Sr2AuIn3 (Fmmm), (211) surface
functional: ML-r²SCAN
surface energy per unit area: 0.66 J/m²